Q: What does ML-r2SCAN with HSE06 band edges give for YB12 on GaAs(110) (remark: this method failed a lab check)?
A: The electron barrier is 0.43 eV.

Task: estimate the ML-r2SCAN with HSE06 band edges result for the c-BN(110)/YC₂ interface (remark: this method failed a lab check).
Answer: electron barrier 2.17 eV

Task: estimate the ML-r2SCAN with HSE06 band edges result for the diamond(001)/Nb₂AlC interface (remark: this method failed a lab check).
Answer: electron barrier 3.94 eV

Q: What does ML-r2SCAN with HSE06 band edges give for the c-BN(001)/OsB₂ interface (remark: this method failed a lab check)?
A: The electron barrier is 2.95 eV.

Task: estimate the ML-r2SCAN with HSE06 band edges result for the 4H-SiC(0001)/Be₄B interface (remark: this method failed a lab check).
Answer: electron barrier 0.93 eV

Q: What does ML-r2SCAN with HSE06 band edges give for YIr2 on InP(110) (remark: this method failed a lab check)?
A: The electron barrier is 0.20 eV.

Task: estimate the ML-r2SCAN with HSE06 band edges result for TaC on AlGaN2(10-10) (remark: this method failed a lab check).
Answer: electron barrier 1.46 eV

Q: What does ML-r2SCAN with HSE06 band edges give for the diamond(110)/Zr₃In interface (remark: this method failed a lab check)?
A: The electron barrier is 4.36 eV.

Task: estimate the ML-r2SCAN with HSE06 band edges result for the β-Ga₂O₃(100)/Nb₂AlC interface (remark: this method failed a lab check).
Answer: electron barrier 0.15 eV

Q: What does ML-r2SCAN with HSE06 band edges give for the β-Ga₂O₃(100)/ScNi₅ interface (remark: this method failed a lab check)?
A: The electron barrier is 0.21 eV.

Task: estimate the ML-r2SCAN with HSE06 band edges result for the 6H-SiC(0001)/HfSi₂ interface (remark: this method failed a lab check).
Answer: electron barrier 1.01 eV

Task: estimate the ML-r2SCAN with HSE06 band edges result for the ZnS(110)/HfW₂ interface (remark: this method failed a lab check).
Answer: electron barrier 1.03 eV

Q: What does ML-r2SCAN with HSE06 band edges give for the 3C-SiC(110)/Sc₃CoC₄ interface (remark: this method failed a lab check)?
A: The electron barrier is 0.48 eV.

Task: estimate the ML-r2SCAN with HSE06 band edges result for the H-terminated diamond(001)/Ta₃B₄ interface (remark: this method failed a lab check).
Answer: electron barrier 4.91 eV

Q: What does ML-r2SCAN with HSE06 band edges give for the Ge(111)/PdCu interface (remark: this method failed a lab check)?
A: The electron barrier is 0.64 eV.

Q: What does ML-r2SCAN with HSE06 band edges give for Mo3P on ZnTe(001) (remark: this method failed a lab check)?
A: The electron barrier is 1.44 eV.